{"compound": "β-Al0.75In0.5Ga0.75O3/β-Al1.5In0.5O3 interface on β-AlIn0.25Ga0.75O3(001)", "method": "an ML model of a dielectric-dependent hybrid + SOC", "remark": "this method failed a lab check", "valence band offset of β-Al0.75In0.5Ga0.75O3 with respect to β-Al1.5In0.5O3 [eV]": 0.4}